Predictions of a model fitted to DFT (not simulated directly).

[ML-r²SCAN+rVV10] amorphous As33Sr67 (remark: a learned potential made the glass): formation energy per atom = -0.83 eV atom⁻¹